| Compound | Space group | Case | Method | Remark | Result |
|---|---|---|---|---|---|
| Sr6BaRu2O12 | C2/m, monoclinic | 300 K | ML-r2SCAN | - | isotopically pure lattice thermal conductivity 2.00 W/(m K) |
| tetragonal Ba3SiO5(112) on a trigonal SiO2(10-11) substrate, coincidence cell 3 | - | - | ML-r²SCAN+rVV10 with HSE06 band edges | - | valence offset (film less substrate) 5.09 eV |
| Zr2V | P2/c, monoclinic | - | ML-r2SCAN | - | plasma frequency 2.05 eV |
| SrZr2F10 | R3 | F vacancy | ML-HSE06 | further charges may be stable | transition level above valence band (0/-1) 8.06 eV |
| KRb3Zn2Si6O16 | P-1, triclinic | - | ML-r2SCAN | - | shear modulus 23.1 GPa |
| Tc in Cu at 900 K | - | - | ML-r2SCAN | - | free energy of segregation to grain boundaries -0.29 eV |
| Sc3GdN4(01-18) | R-3m, rhombohedral | - | ML-r2SCAN | - | work function 3.07 eV |
| Sr3Sc on amorphous HfO2 | - | - | ML-r2SCAN | a learned potential made the glass; this method failed a lab check | effective work function 3.23 eV |
| amorphous WSiN (atomic ratio W:Si:N = 41:41:18, density 2.154 g/cm³) | - | - | ML-r²SCAN+rVV10 | a learned potential made the glass | formation energy 0.08 eV/atom |
| Zn(0001)/Al-terminated Nb2AlC(0001) (211 MAX structure) | - | - | ML-r²SCAN+rVV10 | this method failed a lab check | work of separation 2.03 J/m² |
| amorphous HfGeN (atomic ratio Hf:Ge:N = 20:76:4) | - | - | ML-r2SCAN | a learned potential made the glass | density 7.74 g/cm³ |
| amorphous Sn55Ti33Co12 oxide | - | - | ML-r2SCAN | a learned potential made the glass | static dielectric constant 17.6 |
| orthorhombic SrSn(010)/rutile RuO2(110) interface, coincidence cell 2 | - | - | ML-r²SCAN+rVV10 | this method failed a lab check | work of separation 2.08 J/m² |
| rhombohedral Ga2O3(0001) on a tetragonal AlInP2(112) [zincblende (110)] substrate | - | - | ML-r²SCAN+rVV10 with HSE06 band edges | - | valence offset (film less substrate) -2.67 eV |
| MgMn6Se8 | Fm-3m, cubic | - | ML-r2SCAN | - | estimated band gap 0.00 eV |
| Sr5Hf2Mo11Fe8Ru4Hg13S5 | P-4m2, tetragonal | - | ML-r2SCAN | - | bulk modulus 94 GPa |